However they are worded, all statements below give machine-learned estimates of the named method's results, not calculations or measurements. Some random noise has been added.

For the Co(0001)/TiO2-ended cubic perovskite-type SrTiO3(001) boundary decorated with 0.33 ML of H (remark: not checked against measurements), the impurity-modified work of separation expected from ML-r2SCAN is 0.68 J/m².
Going by ML-HSE06, the pair binding energy (energy of the isolated neutral defects minus that of the neutral pair) for CeO2 (Fm-3m) containing As at a site normally held by O and the Ce monovacancy as nearest neighbours should be 5.7 eV.
Turning to one O atom in an interstitial position at the In (body-centred tetragonal)/SiGe(001) interface (remark: an idealized interface), the ML-r2SCAN segregation energy (best interface site versus semiconductor bulk, negative values favour pile-up) amounts to about -0.4 eV.
System: an extra Au atom between lattice sites in the interfacial region of NiGa (CsCl type)/Ge(001) (remark: an idealized interface); functional: ML-r2SCAN; segregation energy (final minus initial energy as the dopant leaves the semiconductor interior for the best interface site): about -2.0 eV.
We consider the nearest-neighbour configuration of interstitial Zr and substitutional As on the O site in α-quartz SiO2 (remark: all defects neutral), for which the ML-HSE06 defect-defect binding energy is about 4.72 eV.
